Estimates for ideal, clean interfaces

| compound | method | remark | W$_{sep}$ [J/m2] |
|---|---|---|---|
| La(111) coating on RuB$_{2}$(210) | ML-predicted r2SCAN+rVV10 | this method has passed no lab check, and failed one on pairs that react | 3 |